Learned estimates of DFT results for possibly hypothetical materials.

1. scandium nickel palladium silicide (Sc6Ni12Pd4Si7) in #216: ML-DFT (r2SCAN) Young's modulus 194 GPa
2. Zr2V3Al in R-3m: ML-DFT (r2SCAN) Young's modulus 123 GPa
3. niobium vanadium oxide (NbV2O6) in #2: ML-r2SCAN+U Young's modulus 195 GPa
4. Zr7HfN8 in Fm-3m: ML-DFT (r2SCAN) Young's modulus 406 GPa